Learned estimates of DFT results for real and hypothetical materials:

[ML-r2SCAN meta-GGA] monoclinic Co2YCuO6 (space group #14): B/G = 1.97
[ML-r2SCAN meta-GGA] Cu3Ni2Ru (space group Fmm2): σ_abs/V for a small spherical nanoparticle in water at λ = 700–1350 nm = 2.97 μm²/μm³
[ML-r2SCAN meta-GGA] orthorhombic In2Ni2Mo3O12 (space group #62): maximum atomic magnetic moment μ_max = 1.60 Bohr magnetons
[ML-r2SCAN+rVV10] HfP4S3Br (space group P-1): DOS effective mass m_d* of the conduction band = 2.9 m0
[ML-r2SCAN+rVV10] monoclinic silver antimony sulfide (space group #15): atomization energy per atom = 3.27 eV atom⁻¹
[ML-r2SCAN meta-GGA] orthorhombic C2H8Cl2MnN4O2 (space group #45): electronic band gap at the r2SCAN level without SOC = 3.50 eV
[ML-r2SCAN meta-GGA] tetragonal Zr8Nb24NiPd3 (space group #123): atomization energy per atom = 6.10 eV atom⁻¹
[ML-r2SCAN meta-GGA] orthorhombic ScGe3 (space group #59): intensity reflection coefficient at 650 nm = 66.0 %
[ML-r2SCAN meta-GGA] rhombohedral Sr2SiO3Cl2 (space group #166): average longitudinal optical (LO) phonon energy = 36.2 meV
[ML-r2SCAN+rVV10] Li3TaS4 (space group P-43m), at 300 K: thermal diffusivity of the lattice = 1.71 mm²/s
[ML-r2SCAN+rVV10 with HSE06 band edges] trigonal HfS2 (0001)/tetragonal Ba4Sb2O (101) stack: electron barrier from Ba4Sb2O into HfS2 = -0.72 eV
[ML-r2SCAN meta-GGA] orthorhombic NaP4N7 (space group #62): largest ω_LO among the polar modes = 1416 cm-1